Predictions of a model fitted to DFT.

Task: estimate the ML-DFT-HSE06 result for CoPPbS2 (C2/m).
Answer: predicted lowest direct bandgap 1.35 eV

Task: estimate the ML-r2SCAN+rVV10 result for Sc2AgSb4 (P-4m2).
Answer: interband ε2 at 1.5 eV 16.4

Task: estimate the ML-DFT-r2SCAN result for the (11-1) surface of Ba2V2O7 (C2/m).
Answer: energy of filled surface states above the top of the valence band 0.324 eV

Q: What does ML-DFT-r2SCAN give for Sr6HfGa3Cu6 (C2/c)?
A: The average interband ε₂ between 800 and 2500 nm is 35.9.

Task: estimate the ML-DFT-r2SCAN result for Cd15Sb4P6O40 (Fmmm).
Answer: hole Fröhlich parameter αh 7.1

Task: estimate the ML-r2SCAN+rVV10 shifted to the HSE06 gap result for Ag2LuAlTe4 (I-4).
Answer: Δn (long-wavelength limit) 0.0228

Task: estimate the ML-GW (G0W0 from r2SCAN) result for GaTa2O6 (P4_2/mnm).
Answer: predicted band gap including spin-orbit coupling 1.17 eV

Q: What does ML-DFT-r2SCAN give for MnPd8Cu2 (C2/m)?
A: The interband ε2 at 5 eV is 5.60.